Estimated by a model fitted to DFT

diyttrium carbide (0001)/NaScO₂(10-14) interface; ML-r2SCAN+rVV10 (remark: this method failed a lab check: work of separation); ideal work of separation 0.81 J m⁻²
molybdenum(110)/nickel subsulfide (01-12) interface; ML-r2SCAN+rVV10; ideal work of separation 3.62 J m⁻²
lanthanum(001)/corundum-type alumina(11−20) interface; ML-r2SCAN+rVV10 (remark: this method failed a lab check: a work of adhesion's change between two substrates); ideal work of separation 1.4 J m⁻²
strontium(111)/barium oxide (110) interface; ML-r2SCAN+rVV10 (remark: this method failed a lab check: a work of adhesion's change between two substrates); ideal work of separation 0.88 J m⁻²
niobium diarsenide (001)/SiC₂N₄(110) interface; ML-r2SCAN+rVV10 (remark: this method failed a lab check: work of separation); ideal work of separation 0.88 J m⁻²
gold(111)/actinium(111) interface; ML-r2SCAN+rVV10; ideal work of separation 2.77 J m⁻²
BaNbO₃(111)/SrSn(001) interface; ML-r2SCAN+rVV10; ideal work of separation 1.35 J m⁻²
Nb(110) on N-ended MoN(11−20) (δ-MoN structure); ML-r2SCAN+rVV10 (remark: this method has passed no lab check, and failed one on pairs that react); ideal work of separation 3.98 J m⁻²
cobalt(0001)/sodium chloride (110) interface; ML-r2SCAN+rVV10 (remark: this method failed a lab check: a work of adhesion's change between two substrates); ideal work of separation 0.62 J m⁻²
P-3m1 ZrSe2(0001) on R-3m NaYS2(0001); ML-r2SCAN+rVV10; ideal work of separation 0.36 J m⁻²
indium(101)/tantalum monoboride (101) interface; ML-r2SCAN+rVV10 (remark: this method has passed no lab check, and failed one on pairs that react); ideal work of separation 2.39 J m⁻²
Co₂FeAl(111)/silver(100) interface; ML-r2SCAN+rVV10; ideal work of separation 2.56 J m⁻²
titanium ditelluride (0001)/niobium digermanide (10-10) interface; ML-r2SCAN+rVV10; ideal work of separation 1.17 J m⁻²
hafnium(0001)/barium zinc oxysulfide (110) interface; ML-r2SCAN+rVV10 (remark: this method failed a lab check: work of separation); ideal work of separation 3.09 J m⁻²
AlInAs₂(001) [zincblende (100)]/gallium antimonide (100) interface; ML-r2SCAN+rVV10; ideal work of separation 1.94 J m⁻²
BaPd(010)/tetrairon nitride (110) interface; ML-r2SCAN+rVV10; ideal work of separation 1.68 J m⁻²